Estimates, from a fitted model

For each compound: ML-estimated bulk modulus B [GPa]; ML-estimated temperature of fusion [K]; ML-estimated Debye temperature [kelvin]; ML-estimated formation enthalpy [eV/atom]; ML-estimated Young's modulus E [GPa]
K<sub>0.92</sub>Li<sub>1.08</sub>MgC<sub>2</sub>O<sub>6</sub> is 56, 1000, 495, -2.17, 84
K<sub>4</sub>NiTe<sub>3</sub>S<sub>12</sub> is 19, 710, 197, -0.58, 24.9
Ba2Zn9GeP8 is 63, 1400, 339, -0.58, 95
TlRhS<sub>2</sub> is 64, 1200, 218, -0.51, 78
Fe<sub>71</sub>Ge<sub>29</sub> is 140, 1400, 377, -0.10, 151
IrClO is 50, 1100, 212, -0.64, 74
Sr<sub>2</sub>CdCu<sub>2</sub>(BiO<sub>4</sub>)<sub>2</sub> is 75, 1400, 309, -1.68, 106
YbSi<sub>2</sub>Sb<sub>12</sub>Ru<sub>6</sub> is 110, 1500, 278, -0.38, 147